A fitted model's guesses for materials that may not exist

YbRb2Cl4 (I4/mmm) | ML-HSE06 | clamped-ion dielectric permittivity ε(∞) 2.5
Bi3Ti deposited on a-HfO2 | ML-r2SCAN (remark: a learned potential made the glass) | unrelaxed work of separation 0.8 J/m²
amorphous As12Se59Si22Te7 | ML-HSE06 (remark: a learned potential made the glass) | predicted bandgap energy with band tails omitted 2.5 eV
CoAl3B3 (Cmcm), (100) surface | ML-r2SCAN | work function Φ 4.5 eV
PuCeBa2O6 (P2_1/c) | ML-r2SCAN | average electron effective mass 30 mₑ
MnFe3Sb2P6O24 (P1) | ML-r2SCAN+U and HSE06 | total (electronic + ionic) dielectric constant 11
amorphous Cr96Si4 oxide | ML-r2SCAN+rVV10 (remark: a learned potential made the glass) | Young's modulus 42 GPa
Sc(0001) contact to MoTe2 monolayer | ML-r2SCAN+rVV10 with HSE06 band edges (remark: this method failed a lab check) | E_c − E_F at the interface 0.6 eV
TaS2 contact to WSe2 monolayer | ML-r2SCAN+rVV10 | unrelaxed work of separation W_sep 0.4 J/m²
SrMoO4 (I41/a), N on O's site | ML-r2SCAN with HSE06 band edges (remark: further charges may be stable) | trap level E_t − E_v (+1/0) 2.0 eV
CdKGeN2 (P-1), (110) surface, from the bulk band edges | ML-r2SCAN+rVV10 | ionization potential (IP) 3.2 eV
Hg7EuP16 (P-6m2) | ML-r2SCAN+rVV10 | B_0 38 GPa
C12H10Cl3N2Bi (P-1) | ML-r2SCAN+rVV10 | average electron effective mass 4 mₑ
Hg3PbGe4O12 (Im-3) | ML-r2SCAN | ion-clamped dielectric constant (r²SCAN) 5.9
fcc silver, dilute S impurity | ML-r2SCAN | enthalpy of dissolution of the solute from its elemental form 0.4 eV
Ga2AlTiSc2O12 (P2_1) | ML-HSE06 | predicted band-gap energy 1.7 eV